Rough figures, taken from calculations and perturbed at random

Within approximate hybrid DFT (HSE06), a carbon-on-oxygen substitution neighboring a zirconium-on-hafnium substitution in baddeleyite-type HfO2 is found to have an E_b (C_O[4+] + Zr_Hf[0] -> (C_O-Zr_Hf)[4+], positive if bound) of -0.13 eV.